These calculated values have been blurred a little, so none is exact

Task: estimate the approximate HSE06 result for Ca replacing an Y atom next to a vacant Y site in bixbyite Y2O3 (remark: Ca_Y–v_Y(+2) can rearrange into a lower defect; the host may rearrange around Ca_Y–v_Y(+2); the host may rearrange around Ca_Y–v_Y(+1)).
Answer: CBM-referenced depth of ε(+2/+1) 5.59 eV

Q: What does approximate HSE06 hybrid DFT give for Si on C's site next to vanadium (V, which isn't a vacancy) on Si's site in 4H-SiC in P63mc?
A: The transition level above valence band (+1/0) is 0.95 eV.

Q: What does approximate HSE06 give for a vacant O site next to a V_O vacancy in rutile GeO2 (remark: at or just beyond a band edge in HSE06)?
A: The transition level above valence band (0/-2) is 3.8 eV.

Q: What does approximate HSE06 give for the +1 state of mobile interstitial Cr in MoS2 (bulk 2H, unpaired electrons: 5)?
A: The migration barrier (within the (0 0 1) plane) is 0.28 eV.

Task: estimate the approximate HSE06 result for the -3 state of Nb(Zr) diffusing via V(Zr) in monoclinic ZrO2.
Answer: migration enthalpy (along [0 0 1]) 3.15 eV

Task: estimate the approximate HSE06 result for a Si_Hf substitution paired with an extra, interstitial oxygen atom in monoclinic HfO2.
Answer: +2/+1 ionization level above the VBM 0.41 eV

Q: What does approximate r2SCAN give for Br(i) carrying total charge +1 in LiTaO3 (rhombohedral)?
A: The migration barrier (along [1 2 -1]) is 1.08 eV.

Q: What does approximate HSE06 give for O on As's site next to Te on As's site in zinc-blende AlAs?
A: The binding energy (attraction positive) for O_As(+1) + Te_As(+1) → O_As–Te_As(+2) is -0.52 eV.